Estimates, from a fitted model

compound | ML-estimated ion-clamped dielectric constant
Al2GeSe4 (Fd-3m, #227) 8
SnCl0.01Br3.22 4.1
SmH18S9I3 3.6
In1.22Y0.78O3 (R-3c) 3.9
InZr6Gd7O24 4.4
SbP 24
cobaltic chloride 4.4
AgCrTb6Se11 7.7
Al0.9In0.1N 4.3
NiLa2CaO5 (Immm, #71) 4.4
Ge2Sb2S4Se 11
Ga5Ba3N7 5.8
Mg0.69Mn0.31O (Fm-3m) 3.4
Mn0.95Be0.05Se (P63mc, #186) 5.7
Fe12Ca2Ba2O22 4.6
Cu2Mo2PF17 2.4
NdSrAsO 7.3
Ti4Mg3CaCO13 4.5
Gd2O4Zn 4.0
YNdS3 6.8
Hf0.4Lu0.6O1.9 (Fm-3m, #225) 4.2
Co0.2425Pt0.7275S2 14
Pb3Nb4Sm6O25 4.8
antimony(V) fluoride 2.0